| Formula | Space group | Method | γ$_{surf}$ [J/m^2] |
|---|---|---|---|
| BaY$_4$Mg$_7$In$_4$Se$_{20}$(011) surface | P2$_1$2$_1$2$_1$ | ML-r2SCAN+rVV10 | 0.70 |